A fitted model's guesses for known or invented materials (not calculations).

Crystal; Space group; Method; Coefficient α of the linear-in-k spin splitting in the conduction band [eV Å]
Rb2CuAsO4; P21/m; ML-r2SCAN with spin–orbit coupling; 0.0000
Ca3(C4O4)2(OCu)2; #12; ML-r2SCAN with spin–orbit coupling; 0.0000
RbAg3SeS; #186; ML-r2SCAN with spin–orbit coupling; 0.0944
Na5IO6; #12; ML-r2SCAN with spin–orbit coupling; 0.0000
Fr4Li4Cd4Po7Te; #119; ML-r2SCAN with spin–orbit coupling; 0.2176
C17H15BF2Se2O2; #2; ML-r2SCAN with spin–orbit coupling; 0.0000
Ge7H7NO; P21/c; ML-r2SCAN with spin–orbit coupling; 0.0000
Rb4ZrH4S4; #139; ML-r2SCAN with spin–orbit coupling; 0.0000
Ba2SbO2TeBr; #11; ML-r2SCAN with spin–orbit coupling; 0.0000
YCuHfTe4; #2; ML-r2SCAN with spin–orbit coupling; 0.0000
CaBiPO5; P21/c; ML-r2SCAN with spin–orbit coupling; 0.0000
TeS2Cl6; #2; ML-r2SCAN with spin–orbit coupling; 0.0000